ML-HSE06 with spin-orbit coupling where it matters, over all directions predicts that NaNbN2 (#166) has an effective mass of electrons of 0.6 m₀.
ML-r2SCAN+rVV10 gives a (110) slab of Ce3AlS6 (#36) a surface energy of 0.7 J/m^2.